{"compound": "Ca2PdI4", "space_group": "Pnma", "system": "(011) surface plane", "method": "ML-DFT-r2SCAN", "VBM depth below vacuum [eV]": 5.32}
{"compound": "tristrontium magnesium disilicate", "space_group": "P2_1", "system": "(102) surface plane", "method": "ML-DFT-r2SCAN", "VBM depth below vacuum [eV]": 5.00}
{"compound": "BiIn2S3F3", "space_group": "Pbcm", "system": "(100) surface", "method": "ML-r2SCAN+rVV10", "VBM depth below vacuum [eV]": 6.57}
{"compound": "Cs3Rb3Li2Ti4O12", "space_group": "P-1", "system": "(111) surface plane", "method": "ML-DFT-r2SCAN", "VBM depth below vacuum [eV]": 4.13}
{"compound": "YbCr2CuO7", "space_group": "P21/c", "system": "(100) surface", "method": "ML-DFT-r2SCAN", "VBM depth below vacuum [eV]": 5.89}
{"compound": "C10H11N3O5", "space_group": "P-1", "system": "(01-1) surface plane", "method": "ML-DFT-r2SCAN", "VBM depth below vacuum [eV]": 5.80}
{"compound": "LaSmSiO5", "space_group": "P-1", "system": "(01-1) surface plane", "method": "ML-DFT-r2SCAN", "remark": "4f levels left out", "VBM depth below vacuum [eV]": 6.28}
{"compound": "Ga4SiGeO10", "space_group": "P2_1/m", "system": "(10-1) surface plane", "method": "ML-DFT-r2SCAN", "VBM depth below vacuum [eV]": 7.73}
{"compound": "MnTiSnO5", "space_group": "P-1", "system": "(100) surface plane", "method": "ML-r2SCAN+U", "VBM depth below vacuum [eV]": 5.59}
{"compound": "KPS2", "space_group": "R-3m", "system": "(10-14) surface plane", "method": "ML-r2SCAN+rVV10", "VBM depth below vacuum [eV]": 4.65}
{"compound": "Cu2CoSiTe4", "space_group": "Pmn2_1", "system": "(010) surface plane", "method": "ML-r2SCAN+rVV10", "VBM depth below vacuum [eV]": 4.74}
{"compound": "Na8CaGa2Bi2Te5", "space_group": "R3m", "system": "(0001) surface", "method": "ML-r2SCAN+rVV10", "VBM depth below vacuum [eV]": 2.99}
{"compound": "ScBiTe3", "space_group": "Pnma", "system": "(001) surface plane", "method": "ML-r2SCAN+D4", "VBM depth below vacuum [eV]": 5.29}
{"compound": "Mg8Zn4Te3S9", "space_group": "P3m1", "system": "(11-20) surface", "method": "ML-r2SCAN+rVV10", "VBM depth below vacuum [eV]": 5.26}
{"compound": "CsTmBr4", "space_group": "C2/c", "system": "(10-1) surface plane", "method": "ML-r2SCAN+rVV10", "remark": "4f levels left out", "VBM depth below vacuum [eV]": 6.82}
{"compound": "CsLu2CuSe4", "space_group": "Cmcm", "system": "(130) surface plane", "method": "ML-DFT-r2SCAN", "VBM depth below vacuum [eV]": 4.26}
{"compound": "KSnAsW2S2F16", "space_group": "P222_1", "system": "(100) surface plane", "method": "ML-r2SCAN+rVV10", "VBM depth below vacuum [eV]": 7.72}
{"compound": "POCl2F", "space_group": "Pnma", "system": "(100) surface plane", "method": "ML-r2SCAN+rVV10", "VBM depth below vacuum [eV]": 8.10}
{"compound": "As4Se3S3", "space_group": "P31m", "system": "(0001) surface plane", "method": "ML-DFT-r2SCAN", "VBM depth below vacuum [eV]": 5.62}
{"compound": "MgZn2Cd7Se10", "space_group": "P21/m", "system": "(10-1) surface", "method": "ML-r2SCAN+rVV10", "VBM depth below vacuum [eV]": 6.00}
{"compound": "aluminum fluoride", "space_group": "C2/m", "system": "(001) surface plane", "method": "ML-DFT-r2SCAN", "VBM depth below vacuum [eV]": 10.26}
{"compound": "CsNdZnS3", "space_group": "Cmcm", "system": "(010) surface plane", "method": "ML-DFT-r2SCAN", "remark": "4f levels left out", "VBM depth below vacuum [eV]": 3.55}
{"compound": "LiVO3", "space_group": "Pnma", "system": "(010) surface", "method": "ML-DFT-r2SCAN", "VBM depth below vacuum [eV]": 7.84}
{"compound": "CuGaTi2O6", "space_group": "C2/m", "system": "(131) surface plane", "method": "ML-DFT-r2SCAN", "VBM depth below vacuum [eV]": 5.61}
{"compound": "Sr2Ca4Zr3Ti3O18", "space_group": "I4/m", "system": "(310) surface plane", "method": "ML-DFT-r2SCAN", "VBM depth below vacuum [eV]": 5.78}
{"compound": "Rb4CrSe4", "space_group": "P42/nmc", "system": "(100) surface", "method": "ML-r2SCAN+rVV10", "VBM depth below vacuum [eV]": 3.40}
{"compound": "ZrPtGe", "space_group": "F-43m", "system": "(110) surface plane", "method": "ML-DFT-r2SCAN", "VBM depth below vacuum [eV]": 4.02}
{"compound": "Ba4Bi2O", "space_group": "I4/mmm", "system": "(001) surface plane", "method": "ML-r2SCAN+rVV10", "VBM depth below vacuum [eV]": 3.12}
{"compound": "rubidium bismuth molybdate", "space_group": "P2_1/c", "system": "(100) surface plane", "method": "ML-DFT-r2SCAN", "VBM depth below vacuum [eV]": 6.53}
{"compound": "TiTc2O6", "space_group": "Pbcn", "system": "(310) surface plane", "method": "ML-DFT-r2SCAN", "VBM depth below vacuum [eV]": 5.77}
{"compound": "Tl2LaSb4O12Cl", "space_group": "R-3", "system": "(21-31) surface plane", "method": "ML-r2SCAN+rVV10", "VBM depth below vacuum [eV]": 6.20}
{"compound": "PaVO4", "space_group": "Cmmm", "system": "(171) surface plane", "method": "ML-DFT-r2SCAN", "VBM depth below vacuum [eV]": 4.34}